Properties predicted by machine learning for materials that may not exist.

Within ML-r2SCAN+rVV10 with HSE06 band edges, the Fe(110)/CuAlO2(01−12) interface is found to have a Schottky barrier to the conduction band of 1.74 eV.
Within ML-r2SCAN+rVV10 with HSE06 band edges, Sn(100) on LiGaO2(100) (β-NaFeO2 structure) is found to have a Schottky barrier to the conduction band of 1.62 eV.
the Cu(111)/ZnAl2O4(001) interface was studied in ML-r2SCAN+rVV10 with HSE06 band edges, where its Schottky barrier to the conduction band equals 2.64 eV.
Within ML-r2SCAN+rVV10 with HSE06 band edges, Ir(001) on AlN(11−20) (wurtzite structure) is found to have a Schottky barrier to the conduction band of 3.33 eV.
Within ML-r2SCAN+rVV10 with HSE06 band edges, the Ir(111)/MgCO3(10−14) interface is found to have a Schottky barrier to the conduction band of 3.35 eV.
Within ML-r2SCAN+rVV10 with HSE06 band edges, the TiAl(101)/Si2N2O(110) interface is found to have a Schottky barrier to the conduction band of 3.68 eV.
the Rh(001)/HfGeO4(112) interface was studied in ML-r2SCAN+rVV10 with HSE06 band edges, where its Schottky barrier to the conduction band equals 3.02 eV.
the Hf(0001)/SrO(110) interface was studied in ML-r2SCAN+rVV10 with HSE06 band edges, where its Schottky barrier to the conduction band equals 0.54 eV.